Surrogate-model predictions

surrogate HSE06 predicts that arsenic on the silicon site next to lithium at a silicon site in low quartz (SiO2) has a complex binding energy, As_Si(+1) + Li_Si(-1) → As_Si–Li_Si(0) of 2.07 eV.